(100)-oriented La₂AlN₃ surface [C2/c] by ML-r2SCAN+rVV10 => surface energy 1.46 J/m²
(311)-oriented SrMgGeTe₄ surface [Ama2] by ML-r2SCAN meta-GGA => surface energy 0.33 J/m²
(101̄0)-oriented WIr₃ surface [P6₃/mmc] by ML-r2SCAN meta-GGA => surface energy 3.08 J/m²
GaTi3O6 [Pm], (120) surface by ML-r2SCAN meta-GGA => surface energy 0.65 J/m²
Ru2ZrGa [P4/mmm], (001) surface by ML-r2SCAN meta-GGA => surface energy 2.30 J/m²
(0001)-oriented InPt₅ surface [P6/mmm] by ML-r2SCAN meta-GGA => surface energy 1.46 J/m²
Na2PdS2 [Immm], (011) surface by ML-r2SCAN meta-GGA => surface energy 0.36 J/m²
Au5Mn3 [Pbam], (100) surface by ML-r2SCAN meta-GGA => surface energy 1.24 J/m²